Estimated by a model fitted to DFT

[surrogate HSE06] sapphire (aluminum oxide), complex formed by fluorine on the oxygen site and iron on the aluminum site: pair binding energy (neutral pair from neutral constituents, positive = bound) = 4.64 eV